Estimates for ideal, clean interfaces

Crystal, Theory, Remark, Work per unit area to separate the interface into two free surfaces [J/m^2]
GaN(10-10) [P63mc] on Ba2ZnAs2(110) [Ibam], ML-r²SCAN+rVV10, -, 0.89
Pm-3m TbMg(110) on Cmcm BaPd(010), ML-r²SCAN+rVV10, -, 0.96
Ru(10-10) [P63/mmc] on ThN(100) [Fm-3m], ML-r²SCAN+rVV10, -, 3.31
Pm-3m HoRh(110) on Pnma LaYO3(001), ML-r²SCAN+rVV10, this method failed a lab check: work of separation, 2
Ni3Si(110) [Pm-3m] on CaMgC2O6(10-11) [R-3], ML-r²SCAN+rVV10, this method failed a lab check: work of separation, 0.96
TaB2(10-11) [P6/mmm] on HfPdSn(100) [F-43m], ML-r²SCAN+rVV10, this method failed a lab check: work of separation, 2.72
ThRh3(111) [Pm-3m] on PrH2(111) [Fm-3m], ML-r²SCAN+rVV10, -, 2.63
NbRh3(111) [Pm-3m] on ScB2(0001) [P6/mmm], ML-r²SCAN+rVV10, -, 6